Estimates for ideal, clean interfaces

We ran surrogate r2SCAN+rVV10 on Nb-terminated aluminium diboride-type NbB<sub>2</sub>(0001) covered by Pb(001) (remark: this method has passed no lab check, and failed one on pairs that react) and found that its work of separation W<sub>sep</sub> is 2.6 J m⁻². We ran surrogate r2SCAN+rVV10 on P63/mmc Nb2GaC(0001) on Fm-3m Ir(100) and found that its work of separation W<sub>sep</sub> is 7 J m⁻². We ran surrogate r2SCAN+rVV10 on a film of ZrMo<sub>2</sub>(100) [Fd-3m] on SrSn<sub>2</sub>As<sub>2</sub>(0001) [R-3m] and found that its work of separation W<sub>sep</sub> is 2.3 J m⁻². We ran surrogate r2SCAN+rVV10 on P4/mbm Mo3B2(100) on Cmcm CaAg(001) and found that its work of separation W<sub>sep</sub> is 2.4 J m⁻². When a film of W(100) [Im-3m] on Cr<sub>5</sub>B<sub>3</sub>(101) [I4/mcm] is calculated with surrogate r2SCAN+rVV10, the work of separation W<sub>sep</sub> is 6.1 J m⁻². When a film of SrPd<sub>2</sub>(111) [Fd-3m] on CaMg<sub>2</sub>N<sub>2</sub>(0001) [P-3m1] is calculated with surrogate r2SCAN+rVV10 (remark: this method failed a lab check: work of separation), the work of separation W<sub>sep</sub> is 1.1 J m⁻². When P-3m1 ZrTe2(0001) on Pm-3m ScAl3(111) is calculated with surrogate r2SCAN+rVV10, the work of separation W<sub>sep</sub> is 0.8 J m⁻². We ran surrogate r2SCAN+rVV10 on a film of YSe(100) [Fm-3m] on Ni<sub>3</sub>P(100) [I-4] and found that its work of separation W<sub>sep</sub> is 2.4 J m⁻². When a film of V<sub>2</sub>GaC(10-10) [P6<sub>3</sub>/mmc] on HfSiO<sub>4</sub>(100) [I4<sub>1</sub>/amd] is calculated with surrogate r2SCAN+rVV10 (remark: this method failed a lab check: work of separation), the work of separation W<sub>sep</sub> is 0.7 J m⁻². We ran surrogate r2SCAN+rVV10 on Fm-3m NdSe(100) on P6/mmm MgB2(10-10) and found that its work of separation W<sub>sep</sub> is 2 J m⁻². When a film of Ti<sub>3</sub>AlN(111) [Pm-3m] on CoSi<sub>2</sub>(111) [Fm-3m] is calculated with surrogate r2SCAN+rVV10, the work of separation W<sub>sep</sub> is 3.9 J m⁻². When a film of YCu<sub>5</sub>(10-10) [P6/mmm] on Si<sub>2</sub>N<sub>2</sub>O(110) [Cmc2<sub>1</sub>] is calculated with surrogate r2SCAN+rVV10 (remark: this method failed a lab check: work of separation), the work of separation W<sub>sep</sub> is 2.7 J m⁻².